{"formula": "Rb4Ag13", "sg": "R-3m, no. 166", "xc": "ML-r2SCAN, quasi-harmonic to first order", "average linear CTE at 300 K (r2SCAN) [×10⁻⁶ K⁻¹]": 23.8}
{"formula": "Ti3C2Bi", "sg": "P6_3/mmc, no. 194", "case": "(10-12) surface", "xc": "ML-RPBE", "RPBE ΔE_ads(*H) [eV]": -0.67}
{"formula": "L21 Co2FeAl(111) on orthorhombic ZnSiN2(100)", "xc": "ML-r2SCAN+rVV10 with HSE06 band edges", "remark": "this method failed a lab check", "Schottky barrier to the conduction band [eV]": 2.45}
{"formula": "BaSrNCl", "sg": "P4/m, no. 83", "xc": "ML-hybrid DFT (HSE06)", "estimated band gap [eV]": 2.07}